At the ML-DFT (r2SCAN) level, IrSb on amorphous SiO2 (remark: a learned potential made the glass) shows a unrelaxed work of separation of 0.04 J/m².

According to ML-r2SCAN+rVV10, Cs3ScS3 (C2/m) has a hole mass of 6.2 m_e.

At the ML-HSE06+SOC level, Al0.5Ga0.5As0.8125P0.1875/In0.625Ga0.375As on GaAs(001) (remark: this method failed a lab check) shows an electron barrier from the first layer into the second of -0.76 eV.

According to ML-DFT (r2SCAN), the (112) surface of PdTb4Fe (P4/mcc) has a work function of 2.94 eV.

According to ML-DFT (r2SCAN), CuP2S6 (C2/c) has a bulk modulus of 25.4 GPa.

At the ML-DFT (r2SCAN) level, HoLu3Zr4O14 (P-1) (remark: without LO-TO splitting) shows a highest zone-center phonon frequency of 742 cm-1.

According to ML-DFT (PBEsol), ordered Mg3Al1.5Ga0.5Au4 (101) (P21/m) has a work function of 4.14 eV.

According to ML-DFT (r2SCAN), the (100) surface of Fe2Co2Ir4RuRh (Cmcm) has a surface energy of 2.59 J/m2.

At the ML-r2SCAN+rVV10 level, LiTaO3(10−10) covered by Sb(0001) (remark: this method failed a lab check) shows a work of separation of 0.29 J/m².

At the ML-DFT (r2SCAN) level, Ca3La2Si4 (C2/m) shows a bulk modulus of 53 GPa.

At the ML-DFT (r2SCAN) level, Si0.58La0.42OxNy glass (N/(N+O) = 0.29) (remark: a learned potential made the glass) shows a formation energy of -2.72 eV/atom.

At the ML-DFT (r2SCAN) level, the neutral Hf vacancy in Hf3In2Ga4Pt2Rh (P4/mmm) (Hf-rich limit) shows a formation energy of 1.82 eV.

According to ML-r2SCAN+rVV10 with HSE06 band edges, TiS3 monolayer supported on Al(110) (remark: this method failed a lab check) has an electron barrier of 0.12 eV.

At the ML-DFT (r2SCAN) level, Li2YScCo3Se3S4 (P-1) shows a mean electron effective mass of 3.2 m_e.

According to ML-hybrid DFT (HSE06), a substitutional P impurity at the Cr site in Na3Cr3TiS8 (R-3m) (remark: further charges may be stable) has a transition level above valence band (+1/0) of 1.23 eV.

According to ML-DFT (r2SCAN), the (10-11) surface of Y6BeC5 (P63/mcm) has a work function of 2.81 eV.